Throughout this document, values are a machine-learned model's estimates of what the named functional would produce, not calculations or measurements. Some random noise has been added.

For Sb incorporated on the Ge sublattice paired with Sb incorporated on the Si sublattice (SbGe–SbSi) in zinc-blende SiGe (F-43m, ordered arrangement of the alloy atoms), the ML-estimated HSE E_bind (neutral pair from neutral constituents, > 0 is attractive) is about 0.7 eV.
The short answer is that the ML-estimated HSE sequential binding energy (energy with which the preformed neutral cluster holds one further neutral interstitial) for the complex formed when the Ta_i defect joins the N2V complex in Si is 2.5 eV.
Result for a defect pair of a Li dopant on a Si site and Li at an interstitial site in zinc blende Si0.5Ge0.5 (ordered mixed crystal), ML-estimated HSE level, complex binding energy for neutral defects (energy cost of separating the pair): about 1.88 eV.
Question: For the dopant-decorated vacancy MgGaV in diamond-cubic germanium, what is the full dissociation energy (cost of separating the cluster into a vacancy and individual dopants, all neutral) in ML-estimated HSE? Answer: about 2.3 eV.
Applied to the complex formed when Ti at an interstitial site joins a vacancy whose nearest neighbours include three In in Ge, ML-estimated HSE gives the attachment energy (one extra neutral interstitial joining a neutral cluster, positive if bound) as 1.5 eV.
Going by ML-estimated HSE, the association energy for neutral defects (> 0 is attractive) for an interstitial Cl atom complexed with Cu at a substitutional site in α-germanium should be 1.1 eV.
For Bi(Ge)–Cu(Si) in zincblende Si0.5Ge0.5 (ordered alloy structure), we find the ML-estimated HSE pairing energy (neutral defects, > 0 is attractive) to be 1.5 eV.
At the ML-estimated HSE level, the complex binding energy (energy released on pairing) for neutral defects for B on Si's site next to Ca on Si's site in diamond cubic Si (Fd-3m) is 1.22 eV.
The ML-estimated HSE total binding energy (fully separated minus clustered, neutral charge states throughout) for a dopant-vacancy complex of composition Sb3V in Ge is 4.6 eV.
Estimated complex binding energy (neutral defects, isolated defects minus complex) for the O–Y complex (O_i–Y_Si) in zinc-blende Si0.5Ge0.5 (atomically ordered alloy) (ML-estimated HSE): 1.44 eV.
With exchange and correlation described by ML-estimated HSE, the pairing energy (neutral defects, positive means attraction) for F at a substitutional site neighboring vanadium at a substitutional site in diamond cubic silicon is 2.3 eV.
For the E_bind (energy released on pairing) for neutral pair from neutral constituents for Li on Ge's site next to Re on Si's site in zinc-blende SiGe (F-43m, an ordered alloy), the ML-estimated HSE value is 2.6 eV.
The ML-estimated HSE number for the binding energy (isolated defects minus complex) for neutral pair from neutral constituents of the Cu–Nb complex (Cu_i–Nb_Ge) in diamond-cubic Ge is 2.0 eV.
According to ML-estimated HSE, the incremental binding energy (separate cluster and interstitial minus the combined complex, all neutral) for interstitial Cr bound to a dopant-vacancy complex of composition B2V in α-Ge equals 4.42 eV.
Going by ML-estimated HSE, the pair binding energy for neutral defects (positive = bound) for a Ni–W defect pair (NiGe–WSi) in zinc blende SiGe (an ordered alloy) should be 0.9 eV.
